Formula	Space group	Case	Method	Result
Ti2RuPdSb2	C2/c, #15	temperature: 300	ML-r2SCAN	isotropic average of the lattice thermal conductivity tensor at room temperature without isotopic disorder (phonon Boltzmann equation, r2SCAN meta-GGA) 9.0 W m-1 K-1
K7NbAs4	Pmn21, #31	300 K	ML-r2SCAN	phonon thermal conductivity of the isotopically pure crystal 0.50 W m-1 K-1
ordered Ba0.5Ca0.5Ni2F6	P-31m, #162	300 K	ML-r2SCAN+U	phonon thermal conductivity of the isotopically pure crystal 2.80 W m-1 K-1
Sr2PtTe	Fm-3m, #225	temperature: 300	ML-r2SCAN	isotropic average of the lattice thermal conductivity tensor at room temperature without isotopic disorder (phonon Boltzmann equation, r2SCAN meta-GGA) 1.45 W m-1 K-1
La2MgAl2Bi2Te6	Pnma, #62	-	ML-r2SCAN+rVV10	isotropic average of the lattice thermal conductivity tensor at room temperature without isotopic disorder (phonon Boltzmann equation, r2SCAN meta-GGA) 0.98 W m-1 K-1
SiBr2	Pnma, #62	300 K	ML-r2SCAN+rVV10	phonon thermal conductivity of the isotopically pure crystal 1.45 W m-1 K-1
Mg2ZnAs2	P21/m	at 300 K	ML-r2SCAN+rVV10	phonon thermal conductivity of the isotopically pure crystal 1.56 W m-1 K-1
Ni8Rh15ZrO32	P1, #1	300 K	ML-r2SCAN+U	phonon thermal conductivity of the isotopically pure crystal 15.7 W m-1 K-1
YCrSbO6	P-31c, #163	300 K	ML-r2SCAN+U	phonon thermal conductivity of the isotopically pure crystal 6.9 W m-1 K-1
Be3P2	P42/nmc, #137	temperature: 300	ML-r2SCAN	isotropic average of the lattice thermal conductivity tensor at room temperature without isotopic disorder (phonon Boltzmann equation, r2SCAN meta-GGA) 14.3 W m-1 K-1
CaLi2O4	I41/a	at 300 K	ML-r2SCAN	phonon thermal conductivity of the isotopically pure crystal 7.3 W m-1 K-1
K2FeRhO4	C2/m, #12	-	ML-r2SCAN	isotropic average of the lattice thermal conductivity tensor at room temperature without isotopic disorder (phonon Boltzmann equation, r2SCAN meta-GGA) 9.8 W m-1 K-1